Estimated by a model fitted to DFT

{"compound": "gallium monoarsenide", "system": "defect pair of a Si substitutional on Ga and a Cd substitutional on Ga", "method": "surrogate DFT-HSE06", "E_bind for (Cd(Ga)-Si(Ga))^0 from Cd(Ga)^- + Si(Ga)^+ (> 0 is attractive) [eV]": 0.34}
{"compound": "alpha-quartz GeO2", "space_group": "P3121", "system": "Sc on Ge's site next to Y on Ge's site", "method": "surrogate DFT-HSE06", "E_bind for Fermi level in the middle of the gap (> 0 is attractive) [eV]": -0.32}
{"compound": "gallium mononitride", "system": "defect pair of an interstitial vanadium atom and a C substitutional on N", "method": "surrogate DFT-HSE06", "E_bind for (C(N)-vanadium(i))^+ from C(N)^- + vanadium(i)^2+ (> 0 is attractive) [eV]": 1.59}
{"compound": "low quartz (silicon(IV) oxide)", "system": "defect pair of a Lu substitutional on Si and a F substitutional on O", "method": "ML-DFT-HSE06", "E_bind for (F(O)-Lu(Si))^+ from F(O)^+ + Lu(Si)^0 (> 0 is attractive) [eV]": 1.72}
{"compound": "zircon-type hafnium(IV) silicate", "system": "defect pair of an interstitial Be atom and an Al substitutional on Si", "method": "ML-estimated DFT-HSE06", "E_bind for (Al(Si)-Be(i))^+ from Al(Si)^- + Be(i)^2+ (> 0 is attractive) [eV]": 1.28}
{"compound": "monoclinic hafnium(IV) oxide", "system": "defect pair of an interstitial Na atom and a Ca substitutional on Hf", "method": "surrogate DFT-HSE06", "E_bind for neutral pair from neutral constituents (> 0 is attractive) [eV]": 4.49}
{"compound": "monoclinic gallium sesquioxide", "system": "defect pair of an Y substitutional on Ga and a W substitutional on Ga", "method": "ML-DFT-HSE06", "E_bind for (W(Ga)-Y(Ga))^3+ from W(Ga)^3+ + Y(Ga)^0 (> 0 is attractive) [eV]": 0.04}
{"compound": "bixbyite diindium trioxide", "system": "defect pair of a Zn substitutional on In and a Cl substitutional on O", "method": "ML-DFT-HSE06", "E_bind for Fermi level at the conduction band minimum (> 0 is attractive) [eV]": 1.1}
{"compound": "α-aluminum(III) oxide", "space_group": "R-3c, rhombohedral", "system": "defect pair of an interstitial Cu atom and a Br substitutional on O", "method": "estimated DFT-HSE06", "E_bind for Fermi level in the middle of the gap (> 0 is attractive) [eV]": 0}
{"compound": "rutile SnO2", "space_group": "P42/mnm", "system": "Zr on Sn's site next to interstitial Li", "method": "estimated DFT-HSE06", "E_bind for neutral pair from neutral constituents (> 0 is attractive) [eV]": 0.13}
{"compound": "cuprite red copper oxide", "system": "defect pair of a Mo substitutional on Cu and a Ga substitutional on Cu", "method": "ML-DFT-HSE06", "E_bind for Fermi level at the conduction band minimum (> 0 is attractive) [eV]": 0.12}
{"compound": "4H-carborundum", "system": "defect pair of a Zn substitutional on Si and a Ti substitutional on Si", "method": "estimated DFT-HSE06", "E_bind for neutral pair from neutral constituents (> 0 is attractive) [eV]": 0.13}
{"compound": "antiferrodistortive strontium titanium trioxide", "system": "defect pair of an interstitial C atom and a Lu substitutional on Sr", "method": "estimated DFT-HSE06", "E_bind for neutral pair from neutral constituents (> 0 is attractive) [eV]": 0.71}
{"compound": "ordered Hf0.5Zr0.5O2", "space_group": "Pc, monoclinic", "system": "defect pair of a W substitutional on Hf and a Sc substitutional on Hf, ordered alloy structure", "method": "ML-estimated DFT-HSE06", "E_bind for (Sc(Hf)-W(Hf))^2+ from Sc(Hf)^0 + W(Hf)^2+ (> 0 is attractive) [eV]": 0.15}
{"compound": "zinc-blende ZnS", "space_group": "F-43m, cubic", "system": "defect pair of an interstitial Ni atom and an interstitial Cr atom", "method": "estimated DFT-HSE06", "E_bind for (Cr(i)-Ni(i))^+ from Cr(i)^+ + Ni(i)^0 (> 0 is attractive) [eV]": 0.38}
{"compound": "diamond cubic Si", "space_group": "Fd-3m", "system": "interstitial Fe next to interstitial Fe", "method": "estimated DFT-HSE06", "E_bind for (Fe(i)-Fe(i))^0 from Fe(i)^0 + Fe(i)^0 (> 0 is attractive) [eV]": 0.35}
{"compound": "cubic diamond (carbon)", "system": "defect pair of an interstitial N atom and a vacancy", "method": "ML-predicted DFT-HSE06", "E_bind for Fermi level in the middle of the gap (> 0 is attractive) [eV]": 6.15}
{"compound": "zinc monoxide", "system": "defect pair of a vacant Zn site and a Sc substitutional on Zn", "method": "ML-DFT-HSE06", "E_bind for (Sc(Zn)-Va(Zn))^- from Sc(Zn)^+ + Va(Zn)^2- (> 0 is attractive) [eV]": 1.15}